* CuMg9Pd2 (I41/amd): ML-DFT (r2SCAN) estimated band gap E_g 0.00 eV
* film of orthorhombic VB (111) on cubic BaO (100), fit 2: ML-r²SCAN+rVV10 with HSE06 band edges (remark: this method failed a lab check) electron barrier height 0.55 eV
* Zn₂B₂GaAs₃Te₂ (C2, monoclinic): ML-DFT (r2SCAN) high-frequency dielectric constant ε_∞ (r2SCAN) 10.3
* melt-quenched amorphous Pb₆₂Sb₇Te₃₁: ML-r²SCAN+rVV10 (remark: a learned potential made the glass) ρ 7.63 g/cm3
* Hf₂Ta₄Al₃C₃ (hafnium tantalum aluminum carbide) (C2/c, monoclinic), (111̄)-oriented surface: ML-DFT-PBEsol surface energy γ 2.52 J m-2
* tetragonal LaCuOS (102) with an orthorhombic FeP₂ (010) overlayer, fit 2: ML-r²SCAN+rVV10 with HSE06 band edges valence band offset of FeP₂ with respect to LaCuOS -0.29 eV
* Ti5Zn3 (P4/mmm), (102) surface: ML-DFT (r2SCAN) work function φ 4.13 eV
* C₁₃H₁₉NO₃ (P2₁, monoclinic), C_N–N_C double antisite, charge: 0: ML-DFT (r2SCAN) energy cost of swapping two nearby atoms 0.75 eV
* SrO (strontium oxide) (Pbcm, orthorhombic), (100)-oriented surface: ML-DFT (r2SCAN) r2SCAN-calculated hydrogen adsorption energy ΔE_H 0.57 eV
* amorphous Nb54Te38Ti8 oxide: ML-DFT (r2SCAN) (remark: a learned potential made the glass) total dielectric constant (electronic + ionic) 25.7
* a-Ti₉₈Zr₂ (mass density 2.369 g cm⁻³): ML-r²SCAN+rVV10 (remark: a learned potential made the glass) formation energy relative to the pure elements 0.23 eV/atom
* LaMgCu intermetallic (Cm, monoclinic): ML-DFT (r2SCAN) formation energy per atom -0.15 eV/atom
* Cd₄Mn₂PtO₁₀ (cadmium manganese platinum oxide) (Cmce, orthorhombic): ML-r²SCAN+U effective mass (holes) 3.11 m0
* P-31m BaSb2O6(11-20) on Pnna GeAsSe(001): ML-r²SCAN+rVV10 with HSE06 band edges valence band offset of BaSb₂O₆ with respect to GeAsSe -2.14 eV
* Ba6Ac2Gd4Te9C4O2 (P-1): ML-hybrid DFT (HSE06) ε_∞ 6.70
* Ba₃Y₄O₉ (barium yttrium oxide) (R32, rhombohedral), (101̄7)-oriented surface: ML-DFT (r2SCAN) ionization potential 3.96 eV